ML-r2SCAN, without spin-orbit coupling, over all directions predicts that ScAlGa3N5 (Cm, #8) has a conduction-band effective mass of 0.28 m₀.
ML-r2SCAN+U+rVV10 predicts that Ca3MnF8 (I-43m, #217) has a conduction-band effective mass of 0.63 m₀.
ML-r2SCAN+rVV10 predicts that Rh3Br4Cl2F3 (Pbca) has a conduction-band effective mass of 2.76 m₀.
ML-r2SCAN+rVV10 gives Cs2Ni3Te4 (Fmmm) a conduction-band effective mass of 0.85 m₀.